Neural-network predictions for real and hypothetical materials.

ML-r2SCAN+U run on Ag2FeF4 (Pbam) finished: estimated band gap Eg = 0.43 eV
ML-r2SCAN meta-GGA run on InN5Si3 (P2_12_12_1, #19) finished: bulk modulus B0 = 174 GPa
ML-r2SCAN meta-GGA run on (Te,Mg)Ox-inserted amorphous SiO2/HfO2 (inserted cations: 75% Te, 25% Mg) (remark: a learned potential made the glass; this method failed a lab check; the HfO2 is largely crystalline) finished: threshold voltage shift = -0.727 V
ML-r2SCAN meta-GGA run on Zr2FeIr3 (R-3m), neutral Fe vacancy, Fe-rich finished: E_form = 1.98 eV
ML-r2SCAN meta-GGA run on As4Ca3Li4O2 (I4/mmm, #139) finished: plasma frequency = 3.79 eV
ML-r2SCAN+rVV10 run on double-layer CrSnTe3 (remark: this method failed a lab check) finished: interfacial work of separation = 0.327 J/m²
ML-r2SCAN+rVV10 run on amorphous Bi80La13Al7 oxynitride with 43% N (remark: a learned potential made the glass) finished: mass per unit volume = 7.52 g/cm^3
ML-r2SCAN+rVV10 run on Rh(001)/Ta-terminated Ta2B(001) (remark: this method failed a lab check) finished: ideal work of separation (W_sep) = 6.35 J/m²
ML-r2SCAN on a learned potential's paths run on P3Sc5 (P6_3/mcm, #193), Sc vacancy hopping, path: the easiest finished: diffusion energy barrier = 1.57 eV
ML-r2SCAN with HSE06 band edges run on FO3TaZn (P-1, #2), substitutional Al on the Zn site, in the growth environment that most promotes this defect (remark: further charges may be stable) finished: midgap formation energy = -0.22 eV
ML-r2SCAN meta-GGA run on Bi6Ga6Zr (Immm, #71) finished: estimated band gap Eg = 0.00 eV
ML-r2SCAN meta-GGA run on amorphous Ni62Mg13B12C13 (remark: a learned potential made the glass) finished: formation energy per atom (E_form) = -0.03 eV atom⁻¹
ML-r2SCAN+rVV10 run on Ta(110)/SnO(001) (remark: this method failed a lab check) finished: ideal work of separation (W_sep) = 1.67 J/m²
ML-r2SCAN on a learned potential's paths run on K4Ta3NbO12 (R3), K migration by the interstitial mechanism, charge: 1, path: the easiest finished: diffusion energy barrier = 0.39 eV
ML-HSE06 hybrid DFT run on (001) GeO4Ti surface (P-42_1m, #113), from the bulk band edges finished: ionisation energy = 7.92 eV
ML-r2SCAN+rVV10 run on amorphous hafnium aluminum zirconium yttrium oxide (Hf0.51Al0.28Zr0.15Y0.06O1.83) (remark: a learned potential made the glass) finished: mass per unit volume = 7.21 g/cm^3